Surrogate-model predictions

ML-estimated r²SCAN+rVV10 predicts that the Ru (0001) [P6₃/mmc]/Nb₃B₂ (100) [P4/mbm] interface has a work per unit area to separate the interface into two free surfaces of 5.5 J m-2.

ML-estimated r²SCAN+rVV10 gives the CaO (100) [Fm3̄m]/Ba₂BiSbO₆ (112̄0) [R3̄] interface a work per unit area to separate the interface into two free surfaces of 0.8 J m-2.

ML-estimated r²SCAN+rVV10 gives C2/m CuAl(10-1) on I4/mcm Hf2Ge(101) a work per unit area to separate the interface into two free surfaces of 3.2 J m-2.

ML-estimated r²SCAN+rVV10 predicts that the Re (101̄0) [P6₃/mmc]/GaF₃ (112̄0) [R3̄c] interface (remark: this method failed a lab check: work of separation) has a work per unit area to separate the interface into two free surfaces of 1.4 J m-2.

ML-estimated r²SCAN+rVV10 predicts that the RbCaF₃ (110) [Pm3̄m]/RbCl (100) [Fm3̄m] interface has a work per unit area to separate the interface into two free surfaces of 0.4 J m-2.

ML-estimated r²SCAN+rVV10 gives Pm-3m LiTl(100) on F-43m GaP(100) (remark: this method failed a lab check: work of separation) a work per unit area to separate the interface into two free surfaces of 1.4 J m-2.

ML-estimated r²SCAN+rVV10 gives the Au (100) [Fm3̄m]/MgBe₂N₂ (101̄1) [P3̄m1] interface (remark: this method failed a lab check: work of separation) a work per unit area to separate the interface into two free surfaces of 1 J m-2.

ML-estimated r²SCAN+rVV10 predicts that the WC (101̄1) [P6̄m2]/Si (100) [Fd3̄m] interface (remark: this method failed a lab check: work of separation) has a work per unit area to separate the interface into two free surfaces of 3.5 J m-2.

ML-estimated r²SCAN+rVV10 predicts that the Pd₃Sn (110) [Pm3̄m]/InN (112̄0) [P6₃mc] interface (remark: this method failed a lab check: work of separation) has a work per unit area to separate the interface into two free surfaces of 2.1 J m-2.

ML-estimated r²SCAN+rVV10 gives V(110) on ZnTiO3(0001) (ilmenite structure) (remark: this method failed a lab check: a work of adhesion's change between two substrates) a reversible work per unit area to separate the interface into two free surfaces of 2.1 J m-2.

ML-estimated r²SCAN+rVV10 gives a Ga (010) coating on Si-terminated La₂SiO₅ (010) (remark: this method failed a lab check: a work of adhesion's change between two substrates) a reversible work per unit area to separate the interface into two free surfaces of 0.8 J m-2.

ML-estimated r²SCAN+rVV10 predicts that the Cu (110) [Fm3̄m]/Mo₃Si (110) [Pm3̄n] interface has a work per unit area to separate the interface into two free surfaces of 4.3 J m-2.